Rough figures, taken from calculations and perturbed at random

[approximate HSE] α-aluminum(III) oxide, Si_Al–Ca_Al center: (+2/+1) level relative to the valence band maximum = 0.51 eV